Values estimated by a neural network for possibly hypothetical materials.

We ran ML-RPBE on the (11-20) surface of ZrTa3Re4 (R3m) and found that its CO adsorption energy using the revised PBE functional of Hammer, Hansen and Nørskov is -2.36 eV. We ran ML-r2SCAN on amorphous SiO₂ with an Al₃Pb overlayer (remark: a learned potential made the glass; this method failed a lab check) and found that its effective gate work function φm,eff is 3.95 eV. We ran ML-TASK on HoAsSe (Pnma, #62) (remark: 4f levels left out) and found that its predicted E_gap is 0.26 eV. When glassy Si₂₂S₆Ge₄₄Te₂₈ is calculated with ML-r2SCAN with HSE06's shift (remark: a learned potential made the glass; this method failed a lab check), the predicted Tauc band gap is 0.60 eV. When Pca2₁ HfO₂(210) on Pmn2₁ Cu₂ZnSiS₄(110) is calculated with ML-r2SCAN+rVV10 with HSE06 band edges, the Ev(HfO₂) - Ev(Cu₂ZnSiS₄) is -2.69 eV. When a neutral P-site vacancy (VP) in hafnium diphosphide (HfP₂) (P6/mmm, #191) (P-rich) is calculated with ML-r2SCAN, the defect formation energy is 0.27 eV. When Y₃Nb₃Co₁₆Ir₂ intermetallic (Pm, #6) is calculated with ML-r2SCAN, the intraband plasma frequency is 2.03 eV. When the potassium titanium bromide K₄Ti₃Br₁₂ (Cm, #8) is calculated with ML-r2SCAN+U+rVV10, the valence-band hole effective mass is 7.5 m₀. We ran ML-r2SCAN on Se in Cu at 700 K and found that its free energy of grain boundary segregation is -0.80 eV. We ran ML-r2SCAN on Mg₂Ta₂Bi₄S₄O₁₃ (Fd3̄m, #227) and found that its electron effective mass is 0.60 m₀. We ran ML-r2SCAN on the (102) surface of LaV4Fe8 (I4/mmm) and found that its E_vac − EF is 3.68 eV. We ran ML-r2SCAN on a (010) slab of Zr₅Ag intermetallic (Cmmm, #65) and found that its E_vac − EF is 3.83 eV. We ran ML-r2SCAN+rVV10 on glassy Ge₁₅In₁₅S₇₀ (remark: a learned potential made the glass) and found that its Young's modulus E is 21.8 GPa. When the (112) surface of BaAgY3 (I4mm) is calculated with an ML model of the study of adsorption in HSE06+D4 (starting from r2SCAN+rVV10's structures), the HSE06-D4 adsorption energy of HCOO is -3.88 eV. When the (010) Ca₅ZnSi₄Pb₂O₁₈ surface (P2₁, #4) (from the bulk band edges) is calculated with ML-r2SCAN, the ionization potential is 7.08 eV. When the potassium lithium vanadium oxide K₂LiVO₄ (P2₁, #4) is calculated with ML-GW (G₀W₀@r2SCAN), the predicted E_gap is 7.12 eV. We ran an ML model of the study of a defect (r2SCAN+rVV10, against HSE06's band edges) on interstitial H in Ga2NP (I-42d) (remark: further charges may be stable) and found that its defect formation energy for a midgap Fermi level, minimized over the allowed atomic chemical potentials is 1.55 eV. We ran ML-r2SCAN, quasi-harmonic to first order on In8O (P42/mnm) and found that its αV/3 at 300 K (r2SCAN) is 22.4 ppm/K. We ran ML-r2SCAN+rVV10 with HSE06 band edges on Immm CsO(010) on Fddd RuAl₂(101) and found that its Ev(CsO) - Ev(RuAl₂) is -1.58 eV. When the (110) Co₃AsTe₄ surface (P4̄3m, #215) is calculated with ML-RPBE, the H adsorption energy (RPBE) is 0.04 eV. When single-layer InSe/Zn(101̄0) is calculated with ML-r2SCAN+rVV10, the energy per unit area to separate the interface into unrelaxed slabs is 0.33 J/m². When YZr5N4 (Imm2) is calculated with ML-r2SCAN, the E_form is -1.58 eV per atom. When MgB2 on ZnO(000-1) is calculated with ML-r2SCAN, the interfacial energy is -3.30 J/m². When glassy Sn₇Te₈₀S₁₃ is calculated with ML-r2SCAN with HSE06's shift (remark: a learned potential made the glass; this method failed a lab check), the predicted Tauc band gap is 0.41 eV. We ran ML-r2SCAN, quasi-harmonic to first order on Pd₃Cu₁₃ intermetallic (Amm2, #38) and found that its αV/3 at 300 K (r2SCAN) is 14.2 ppm/K. We ran ML-r2SCAN+rVV10 on glassy 63.6La₂O₃-23.4Al₂O₃-13.1SnO₂ (mol%) (remark: a learned potential made the glass) and found that its formation energy E_f is -3.46 eV per atom. When amorphous Ge42Si18Se40 is calculated with ML-r2SCAN+rVV10 (remark: a learned potential made the glass), the formation energy E_f is -0.08 eV per atom. When P6₃/mmc BN(0001) on top of Amm2 KNbO₃(010) is calculated with ML-r2SCAN+rVV10 (remark: this method failed a lab check), the work of separation W_sep is 0.31 J/m². We ran ML-r2SCAN on glassy 45.1SnO₂-39.3HfO₂-15.6In₂O₃ (mol%) (remark: a learned potential made the glass) and found that its static relative permittivity is 16.3. When an AlAsSb (Sb fraction 0.8125)/AlP heterostructure on a (001) GaSb substrate is calculated with ML-HSE06 + SOC (remark: this method failed a lab check), the Ev(AlAs₀.₁₈₇₅Sb₀.₈₁₂₅) - Ev(AlP) is 0.50 eV. We ran ML-HSE06 + SOC on an In₀.₁₈₇₅Ga₀.₈₁₂₅As₀.₆₈₇₅Sb₀.₃₁₂₅/In₀.₆₈₇₅Al₀.₁₂₅Ga₀.₁₈₇₅As₀.₅P₀.₅ heterostructure on a (001) GaAs substrate (remark: this method failed a lab check) and found that its Ec(In₀.₆₈₇₅Al₀.₁₂₅Ga₀.₁₈₇₅As₀.₅P₀.₅) - Ec(In₀.₁₈₇₅Ga₀.₈₁₂₅As₀.₆₈₇₅Sb₀.₃₁₂₅) is -0.06 eV. When Hf2Ni on Ge(110) is calculated with ML-r2SCAN with HSE06 band edges (remark: this method failed a lab check), the barrier height ΦBn is 0.51 eV.